formula	method	remark	work of interfacial separation per unit area [J m⁻²]
K (110) on YAlO₃ (001)	ML-r2SCAN+rVV10	this method failed a lab check	0.56